- TiS2/1L-MoTe2 junction: ML-r2SCAN+rVV10 work per unit area to rigidly separate the interface 0.32 J m⁻²
- Sr2Mn6O13 [C2/m, no. 12]: ML-r2SCAN+U and HSE06 clamped-ion dielectric permittivity ε(∞) 4.92
- WC in contact with O-terminated diamond(110): ML-r2SCAN with HSE06 band edges (remark: this method failed a lab check) electron barrier height 3.34 eV
- C8H18Cl2N2O2Zn [P-1, no. 2]: ML-r2SCAN+rVV10 hole effective mass 8.8 m0
- CaHf2SiIrN2 [C2/m, no. 12]: ML-r2SCAN meta-GGA bulk elastic modulus 172 GPa
- AgScP2O7 [C2]: ML-r2SCAN meta-GGA predicted band gap 3.61 eV
- amorphous 60Ta2O5–32BaO–8TiO2 (mol%): ML-r2SCAN meta-GGA (remark: a learned potential made the glass) ε(0) 17.7
- TiPd3 [I4/mmm, no. 139], neutral Pd vacancy defect, Pd-rich limit: ML-r2SCAN meta-GGA defect formation enthalpy ΔH_f 1.88 eV
- a-Ag17Sn9Te74: ML-r2SCAN+rVV10 (remark: a learned potential made the glass) E-modulus 27.9 GPa
- TiCrPd6 [P4/mmm]: ML-r2SCAN meta-GGA predicted band gap 0.00 eV
- Ba2BiInO6 [R-3, no. 148]: ML-r2SCAN meta-GGA modulus of elasticity in shear 59 GPa
- (100)-oriented Be2GeSiAs4 surface [I-4, no. 82]: ML-r2SCAN+rVV10 surface energy γ 1.22 J m⁻²
- Y2Se2S [R-3m, no. 166], S diffusion via vacancies, ion charge: -2, path: the easiest: ML-r2SCAN+rVV10 on a learned potential's paths E_mig 1.74 eV
- Eu2O2 [P-62m, no. 189]: ML-r2SCAN meta-GGA ε(0) 16.8
- copper vanadium telluride (Cu3VTe4) [Immm, no. 71]: ML-r2SCAN+rVV10 mean κ_lat at room temperature with no phonon–isotope scattering (r2SCAN phonon BTE) 4.8 W/mK
- monolayer PdS2 on graphite: ML-r2SCAN+rVV10 work per unit area to rigidly separate the interface 0.31 J m⁻²
- Ru(0001) in contact with Ta2O5(111): ML-r2SCAN+rVV10 with HSE06 band edges electron barrier height 1.25 eV
- NbC in contact with AlAs(001): ML-r2SCAN with HSE06 band edges (remark: this method failed a lab check) electron barrier height 0.76 eV
- TlAuI6 [P-1, no. 2]: ML-HSE06 hybrid DFT predicted band gap 1.15 eV
- Ba2Sr2O(O2)3 [P4/m, no. 83]: ML-HSE06 hybrid DFT predicted band gap 4.18 eV
- WAlGe [C2/c, no. 15]: ML-r2SCAN meta-GGA modulus of elasticity in shear 114 GPa
- (010)-oriented BeGaAsSe surface [Pmn21, no. 31]: ML-r2SCAN+rVV10 VBM depth below vacuum 5.40 eV
- K3TaTe3S [R3m], temperature: 300: ML-r2SCAN meta-GGA mean κ_lat at room temperature with no phonon–isotope scattering (r2SCAN phonon BTE) 0.306 W/mK
- P213 ZrOS(110) on P63/mmc GaS(0001): ML-r2SCAN+rVV10 with HSE06 band edges VBO (film relative to the substrate) -0.69 eV